ML estimates for known or invented materials (not calculations).

We ran ML-r²SCAN+rVV10 on Hf (0001) in contact with KBr (001) (remark: this method failed a lab check) and found that its work of separation is 0.45 J/m².